Estimates, from a fitted model

Note that the room-temperature ML-estimated workfunction of Cu2Sm3Ti2 is 3.7 eV.